Estimates from a network trained on simulations for materials that may not exist (not simulated directly):

We ran ML-r²SCAN on TmBCO (space group No. 47) and found that its shear modulus is 65 GPa.